Estimated by a model fitted to DFT

The F_Sb–C_i complex in GaSb was studied in surrogate hybrid DFT (HSE06) (remark: shallow levels aren't counted), where its (2+/0) thermodynamic transition level above the valence band edge equals 0.05 eV.

The As_O–Fe_Sn complex in α-SnO was studied in ML-estimated hybrid DFT (HSE06), where its binding energy for Fermi level at the valence band maximum (> 0 is attractive) equals 0.68 eV.